Estimated by a model fitted to DFT

Fm-3m PaAs(100) on F-43m AlSb(110) by ML-r2SCAN+rVV10 (remark: this method failed a lab check: work of separation) → work of separation 0.83 J/m²
Ti3InN(100)/TaON(111) interface by ML-r2SCAN+rVV10 (remark: this method failed a lab check: work of separation) → work of separation 3.01 J/m²
PtGe2(101)/cubic TaN(100) interface by ML-r2SCAN+rVV10 → work of separation 2.22 J/m²
NiGe(001)/TaAs(103) interface by ML-r2SCAN+rVV10 → work of separation 2.18 J/m²
K2Te(111)/rhombohedral InSe(0001) interface by ML-r2SCAN+rVV10 → work of separation 0.16 J/m²
TaRu(101)/CaCl2(100) interface by ML-r2SCAN+rVV10 (remark: this method failed a lab check: work of separation) → work of separation 0.78 J/m²
YAg(111)/ScS(100) interface by ML-r2SCAN+rVV10 → work of separation 1.17 J/m²
Au(100)/Pt2Si(101) interface by ML-r2SCAN+rVV10 → work of separation 2.4 J/m²
Pbcn W2C(010) on P42/nmc HfO2(100) by ML-r2SCAN+rVV10 (remark: this method failed a lab check: work of separation) → work of separation 2.53 J/m²
ErMg(111)/LuIr2(111) interface by ML-r2SCAN+rVV10 → work of separation 4.57 J/m²
PdHg(110)/MgB2(0001) interface by ML-r2SCAN+rVV10 → work of separation 2.54 J/m²
Ti2InN(0001)/hexagonal YSi2(11-20) interface by ML-r2SCAN+rVV10 → work of separation 3.26 J/m²
P21/m TaSe3(001) on Pnma ScAlO3(100) by ML-r2SCAN+rVV10 (remark: this method failed a lab check: work of separation) → work of separation 0.63 J/m²
TaTe2(20-1)/NaBiO3(0001) interface by ML-r2SCAN+rVV10 (remark: this method failed a lab check: work of separation) → work of separation 0.31 J/m²
BaNiO3(10-10)/Sc2Si2O7(010) interface by ML-r2SCAN+rVV10 → work of separation 0.66 J/m²
I4/mmm In(001) on Pm-3m NbO(110) by ML-r2SCAN+rVV10 → work of separation 1.63 J/m²
IrGe(011)/Hf2Ge(101) interface by ML-r2SCAN+rVV10 → work of separation 3.57 J/m²
Pt(110)/LaSeF(10-10) interface by ML-r2SCAN+rVV10 (remark: this method failed a lab check: work of separation) → work of separation 0.96 J/m²
TaN(10-10) (P-6m2)/CoAl2O4(100) interface by ML-r2SCAN+rVV10 (remark: this method failed a lab check: work of separation) → work of separation 1.77 J/m²
Ta2AlC(0001)/ZnSe(100) interface by ML-r2SCAN+rVV10 (remark: this method failed a lab check: work of separation) → work of separation 2.62 J/m²
NdS(100)/PdP2O6(010) interface by ML-r2SCAN+rVV10 (remark: this method failed a lab check: work of separation) → work of separation 1.5 J/m²
LuPO4(100)/HfSiO4(100) interface by ML-r2SCAN+rVV10 → work of separation 2.36 J/m²
cubic CdSe(110)/LuPO4(100) interface by ML-r2SCAN+rVV10 → work of separation 0.69 J/m²
LaPd3(100)/MgRh2O4(100) interface by ML-r2SCAN+rVV10 (remark: this method failed a lab check: work of separation) → work of separation 4.1 J/m²
Fe3O4(111)/Cu2O(111) interface by ML-r2SCAN+rVV10 (remark: this method failed a lab check: work of separation) → work of separation 1.87 J/m²
Ir(111)/CsO(011) interface by ML-r2SCAN+rVV10 (remark: this method failed a lab check: work of separation) → work of separation 0.73 J/m²
Co(0001) on NiSi(111) (MnP structure) by ML-r2SCAN+rVV10 (remark: this method has passed no lab check, and failed one on pairs that react) → work of separation 3.86 J/m²
Pm-3m LaMg(111) on P63/mmc Zr(10-11) by ML-r2SCAN+rVV10 → work of separation 2.17 J/m²
ZrRh3(100)/La2BiO2(103) interface by ML-r2SCAN+rVV10 → work of separation 2.24 J/m²
R-3m YOF(0001) on P4/nmm BiOBr(001) by ML-r2SCAN+rVV10 → work of separation 0.24 J/m²
PtCoO2(0001)/BaPd(010) interface by ML-r2SCAN+rVV10 → work of separation 3.26 J/m²
Cu(111) on SrMoO4(001) (scheelite structure) by ML-r2SCAN+rVV10 (remark: this method failed a lab check: a work of adhesion's change between two substrates) → work of separation 0.64 J/m²